These calculated values have been blurred a little, so none is exact.

[approximate r²SCAN+rVV10 with HSE06 band edges] The valence band offset E<sub>v</sub>(HfSe<sub>2</sub>) − E<sub>v</sub>(ZrSeS) for ZrSeS on HfSe2 (remark: this method failed a lab check: barrier for holes) is 0.28 eV.
Approximate r²SCAN+rVV10 with HSE06 band edges | the BN/Mo<sub>x</sub>W<sub>1−x</sub>S<sub>2</sub> (x = 0.5) vdW heterojunction (remark: this method failed a lab check: barrier for holes) | valence band offset E<sub>v</sub>(Mo<sub>0.5</sub>W<sub>0.5</sub>S<sub>2</sub>) − E<sub>v</sub>(BN) | 1.17 eV
Approximate r²SCAN+rVV10 with HSE06 band edges predicts the valence band offset E<sub>v</sub>(In<sub>2</sub>Se<sub>3</sub>-oct) − E<sub>v</sub>(Mo<sub>0.25</sub>W<sub>0.75</sub>S<sub>2</sub>) for the Mo<sub>x</sub>W<sub>1−x</sub>S<sub>2</sub> (x = 0.25)/In2Se3-oct vdW heterojunction (remark: this method failed a lab check: barrier for holes) to be -0.8 eV.
The table lists the approximate r²SCAN+rVV10 with HSE06 band edges valence band offset E<sub>v</sub>(ZrNCl) − E<sub>v</sub>(ZrNI) for the ZrNI/ZrNCl vdW heterojunction (remark: this method failed a lab check: barrier for holes) as -2.3 eV.
Approximate r²SCAN+rVV10 with HSE06 band edges puts the valence band offset E<sub>v</sub>(GeSe) − E<sub>v</sub>(GaSe) for the GaSe/GeSe vdW heterojunction (remark: this method failed a lab check: barrier for holes) at 1.3 eV.
In the case of HfSSe on arsenene (remark: this method failed a lab check: barrier for holes), the valence band offset E<sub>v</sub>(arsenene) − E<sub>v</sub>(HfSSe) from approximate r²SCAN+rVV10 with HSE06 band edges is about 0.2 eV.
Here the valence band offset E<sub>v</sub>(ZrNBr) − E<sub>v</sub>(SnSe<sub>2</sub>) for the SnSe<sub>2</sub>/ZrNBr vdW heterojunction (remark: this method failed a lab check: barrier for holes) is given by approximate r²SCAN+rVV10 with HSE06 band edges as -0.71 eV.
We report the approximate r²SCAN+rVV10 with HSE06 band edges valence band offset E<sub>v</sub>(ZrS<sub>2</sub>) − E<sub>v</sub>(HfSSe) for HfSSe on ZrS2 (remark: this method failed a lab check: barrier for holes) as -0.9 eV.
We report the approximate r²SCAN+rVV10 with HSE06 band edges valence band offset E<sub>v</sub>(PbI<sub>2</sub>) − E<sub>v</sub>(PtSeS) for PtSeS on PbI2 (remark: this method failed a lab check: barrier for holes) as -0.39 eV.
Going by approximate r²SCAN+rVV10 with HSE06 band edges, the valence band offset E<sub>v</sub>(TeO<sub>2</sub>) − E<sub>v</sub>(BN) for the BN/TeO<sub>2</sub> vdW heterojunction (remark: this method failed a lab check: barrier for holes) should be about 0.24 eV.
Q: What is the approximate r²SCAN+rVV10 with HSE06 band edges valence band offset E<sub>v</sub>(PtSe<sub>2</sub>) − E<sub>v</sub>(MoSi<sub>2</sub>N<sub>4</sub>) for the MoSi<sub>2</sub>N<sub>4</sub>/PtSe<sub>2</sub> vdW heterojunction (remark: this method failed a lab check: barrier for holes)? A: about -0.56 eV.
For Mo0.25W0.75S2 on MoSeTe (remark: this method failed a lab check: barrier for holes), the valence band offset E<sub>v</sub>(MoSeTe) − E<sub>v</sub>(Mo<sub>0.25</sub>W<sub>0.75</sub>S<sub>2</sub>) at the approximate r²SCAN+rVV10 with HSE06 band edges level of theory is about 1.3 eV.
Question: For the In2Se3-tet/WSe<sub>2</sub> vdW heterojunction (remark: this method failed a lab check: barrier for holes), what is the valence band offset E<sub>v</sub>(WSe<sub>2</sub>) − E<sub>v</sub>(In<sub>2</sub>Se<sub>3</sub>-tet) in approximate r²SCAN+rVV10 with HSE06 band edges? Answer: -0.05 eV.
